ML estimates for materials that may not exist (not calculations).

With ML-r2SCAN+rVV10 with HSE06 band edges, we obtain for orthorhombic In₄Se₃ (100) grown on tetragonal Sm₂O₂Te (102) (remark: 4f levels left out) a VBO (In₄Se₃ − Sm₂O₂Te) of 0.22 eV.
With ML-r2SCAN+rVV10 with HSE06 band edges, we obtain for cubic BaO (100) grown on tetragonal AgYTe₂ (001) a VBO (BaO − AgYTe₂) of -1.57 eV.